Estimated by a model fitted to DFT

We ran ML-estimated HSE06 hybrid DFT on a vacancy of C next to interstitial F in 4H-SiC (P63mc) (remark: shallow levels aren't counted) and found that its (3+/2+) thermodynamic transition level above the valence band edge is 0.43 eV.
When Mn on Ga's site next to S on N's site in wurtzite GaN (P63mc) is calculated with estimated HSE06 hybrid DFT (remark: shallow levels aren't counted), the (2+/+) thermodynamic transition level above the valence band edge is 0.26 eV.
We ran ML-estimated HSE06 hybrid DFT on the strontium-vacancy pair (Sr_Ga–V_As) in GaAs (gallium arsenide) (remark: shallow levels aren't counted) and found that its (0/2-) thermodynamic transition level above the valence band edge is 1.1 eV.
When the arsenic-lutetium pair (As_In–Lu_In) in InP (indium phosphide) is calculated with ML-estimated HSE06 hybrid DFT (remark: shallow levels aren't counted), the (2+/+) thermodynamic transition level above the valence band edge is 0.58 eV.
We ran ML-estimated HSE06 hybrid DFT on the indium-zinc pair (In_Al–Zn_Al) in α-alumina (remark: shallow levels aren't counted) and found that its (+/0) thermodynamic transition level above the valence band edge is 0.57 eV.
When the cadmium-nitrogen pair (Cd_Si–N_Si) in Si (silicon) is calculated with ML-HSE06 hybrid DFT (remark: shallow levels aren't counted), the (0/-) thermodynamic transition level above the valence band edge is 0.43 eV.
We ran ML-predicted HSE06 hybrid DFT on the gallium-silicon pair (Ga_Zr–Si_Hf) in ordered Hf0.5Zr0.5O2 (Pc, monoclinic) (an ordered alloy) (remark: shallow levels aren't counted) and found that its (+/0) thermodynamic transition level above the valence band edge is 0.83 eV.
When the yttrium-vacancy pair (Y_B–V_B) in hexagonal boron nitride is calculated with ML-estimated HSE06 hybrid DFT (remark: shallow levels aren't counted), the (-/2-) thermodynamic transition level above the valence band edge is 3.88 eV.